# Values estimated by a neural network for real and hypothetical materials

1. hexagonal La₃Y₂₂NiBPt₃ (P6/mmm): ML-r²SCAN electrical resistivity times electron MFP 40.3 ×10⁻¹⁶ Ω m²
2. monoclinic Ir₂HfBaN₂ (Pm): ML-r²SCAN electrical resistivity times electron MFP 15.6 ×10⁻¹⁶ Ω m²
3. monoclinic Rh₅Cu₅Mg₂ (C2/m): ML-r²SCAN electrical resistivity times electron MFP 13.8 ×10⁻¹⁶ Ω m²
4. monoclinic In₂Co₄Sr₂Ca (C2/m): ML-r²SCAN electrical resistivity times electron MFP 26.5 ×10⁻¹⁶ Ω m²
5. Pd2CuAl (I4/mmm): ML-r²SCAN electrical resistivity times electron MFP 10.5 ×10⁻¹⁶ Ω m²
6. tetragonal Mo₄YSiSn₂ (I4/mcm): ML-r²SCAN electrical resistivity times electron MFP 20.5 ×10⁻¹⁶ Ω m²
7. tetragonal Au₄Pt₃PdIn₂ (P4̄m2): ML-r²SCAN electrical resistivity times electron MFP 13.2 ×10⁻¹⁶ Ω m²
8. monoclinic AuBa₅As (P2₁/m): ML-r2SCAN+rVV10 electrical resistivity times electron MFP 84 ×10⁻¹⁶ Ω m²
9. trigonal ordered YMg₀.₅Zn₁.₅ (P3̄m1): ML-r²SCAN electrical resistivity times electron MFP 19.6 ×10⁻¹⁶ Ω m²
10. cubic AuPdYLa (F4̄3m): ML-r²SCAN electrical resistivity times electron MFP 11.0 ×10⁻¹⁶ Ω m²
11. orthorhombic HfNTe (Immm): ML-r²SCAN electrical resistivity times electron MFP 30.0 ×10⁻¹⁶ Ω m²
12. orthorhombic Al₃Ga₄Yb₂ (Fmmm): ML-r²SCAN electrical resistivity times electron MFP 17.3 ×10⁻¹⁶ Ω m²
13. hexagonal Ga₄In₂Lu₂YbSi₆ (P6̄2m): ML-r2SCAN+rVV10 electrical resistivity times electron MFP 27.5 ×10⁻¹⁶ Ω m²
14. tetragonal Ga₄Ag₈Sr (I4/mmm): ML-r²SCAN electrical resistivity times electron MFP 15.1 ×10⁻¹⁶ Ω m²
15. tetragonal Re₂MoTi (P4/mmm): ML-r²SCAN electrical resistivity times electron MFP 12.8 ×10⁻¹⁶ Ω m²
16. orthorhombic Hf₂Ge₃Cu₃ (Pmn2₁): ML-r²SCAN electrical resistivity times electron MFP 22.1 ×10⁻¹⁶ Ω m²
17. tetragonal Rh₄Co₃Ge (I4/mmm): ML-r²SCAN electrical resistivity times electron MFP 12.7 ×10⁻¹⁶ Ω m²
18. hexagonal Bi₃CaY₅ (P6̄2m): ML-r2SCAN+rVV10 electrical resistivity times electron MFP 33.1 ×10⁻¹⁶ Ω m²
19. cubic GaNiY₄ (F4̄3m): ML-r²SCAN electrical resistivity times electron MFP 37.0 ×10⁻¹⁶ Ω m²
20. trigonal RuCoBiO₆ (P312): ML-r2SCAN+U electrical resistivity times electron MFP 43.1 ×10⁻¹⁶ Ω m²
21. rhombohedral Au₄Ni₂Zn₄Mg₃Ca₂ (R3m): ML-r²SCAN electrical resistivity times electron MFP 14.0 ×10⁻¹⁶ Ω m²
22. HgV2S4 (P-1): ML-r²SCAN electrical resistivity times electron MFP 88 ×10⁻¹⁶ Ω m²
23. hexagonal In₃Au₂Hf (P6/mmm): ML-r²SCAN electrical resistivity times electron MFP 17.9 ×10⁻¹⁶ Ω m²
24. tetragonal GaNi₉Zr₂ (P4/mmm): ML-r²SCAN electrical resistivity times electron MFP 28.3 ×10⁻¹⁶ Ω m²